Estimates, from a fitted model

For each compound: ML-estimated band gap [eV]; ML-estimated bulk modulus [gigapascals]; ML-estimated average atomic volume [Å³]
Cu2GeSe1.04S1.96, 1.4, 74, 19.6
N0.9K0.1, 4.8, 17.1, 14.6
Li2Cu3(SeO3)4, 2.9, 35.0, 13.2
CuIn0.84Ga0.16Se2, 1.1, 57, 24
Cs2Ta0.5Nb3.5O11, 3.5, 90, 15.8
HfO1.94S0.06 (P21/c), 5.4, 196, 11.7
Li0.5Cd0.3Ge1.5Ga0.7N3, 3.2, 152, 11.8
Hg(ScSe2)2, 1.0, 69, 25
Ba2Ta6Ge2O21, 3.9, 130, 13.8
CaAg0.05Cu0.95P, 1.6, 77, 18.5
Li2H6Au, 3.3, 26.6, 9.1
Cs2MoBr6, 1.5, 12.2, 34
Dy4Ru(SeO)4, 0.61, 98, 18.0
Sr0.95Ti0.93Cu0.07O3, 3.0, 169, 11.8
BAs0.78Sb0.22, 1.6, 137, 14.5
O4S3Sm4, 2.6, 101, 17.9
Mg3Ta2S9 (P21/c), 1.8, 50, 20
GeBa1.5Sr0.5S4, 3.1, 36.4, 27
HoNO3, 3.6, 81, 12.4
BaPbS3 (Pnma), 1.5, 39.3, 27
RbPr(SeO3)2, 4.6, 35.0, 17.2
Rb4PbI6, 3.2, 10.0, 46
VCd2P3, 1.0, 70, 21
Te0.1Sn0.9Se0.87S0.1I0.03, 0.9, 30.8, 28